A fitted model's guesses (not simulated directly).

1. In0.5625Al0.125Ga0.3125As/Cd0.25Mg0.75S0.3125Se0.6875 on GaSb(001): ML-HSE06 with spin–orbit coupling (remark: this method failed a lab check) valence band discontinuity ΔE_v (positive if higher in the first layer) 1.5 eV
2. Na2LiMn2Ag3Br12 (Pmm2): ML-r2SCAN+U+rVV10 estimated VBM–CBM gap 0.0 eV
3. Mn3Cd12Fe (P4/mmm): ML-r2SCAN ħω_p 4.6 eV
4. Si0.61Y0.15Nb0.15B0.09O0.801N0.769 glass: ML-r2SCAN+rVV10 (remark: a learned potential made the glass) density (d) 3.6 g/cm³